These calculated values have been blurred a little, so none is exact

## ordered zinc blende In0.5Ga0.5As, diffusion of interstitial Ru, q=+2
approximate r2SCAN meta-GGA results
remark: At the highest saddle the closed shell isn't the lowest electronic state; If the spin changes on the way, to 2 unpaired electrons, the barrier in r2SCAN could be as low as 0.74 eV; If the spin changes on the way, to 2 unpaired electrons, the barrier in HSE06 could be as low as 0.81 eV
migration energy barrier Em parallel to the (0 0 1) plane: 0.71 eV

## Si, diffusion of interstitial Ge, q=0
approximate HSE06 hybrid DFT results
migration barrier for 3D diffusion: 0.42 eV